SbHg3 (Pmm2, No. 25) by ML-DFT-r2SCAN → estimated band gap 0.00 eV
HfTi4C6 (P1, No. 1) by ML-DFT-PBEsol → estimated band gap 0.00 eV
Hf4Mo2C5 (C2/m, No. 12) by ML-DFT-r2SCAN → estimated band gap 0.00 eV
Sr3Zn4Cd3CuPd (C2/m, No. 12) by ML-DFT-r2SCAN → estimated band gap 0.00 eV
Cs24Fe4Ir3Au9 (Cmcm, No. 63) by ML-DFT-r2SCAN → estimated band gap 0.00 eV
K4MgBr3Cl3 (P-1, No. 2) by ML-r2SCAN+rVV10 → estimated band gap 4.99 eV
Ni16Hf7TiO32 (C2/m, No. 12) by ML-r2SCANh → estimated band gap 3.45 eV
BaAl4Co3Ni6 (Pm, No. 6) by ML-DFT-r2SCAN → estimated band gap 0.00 eV
La5ScSi3Ni (Pm, No. 6) by ML-DFT-r2SCAN → estimated band gap 0.00 eV
NaTcGeP3 (P2_1/c, No. 14) by ML-r2SCAN+rVV10 → estimated band gap 0.59 eV
BaC18H (P-6, No. 174) by ML-DFT-r2SCAN → estimated band gap 0.00 eV
CaMg2Hg6 (P-3m1) by ML-DFT-r2SCAN → estimated band gap 0.00 eV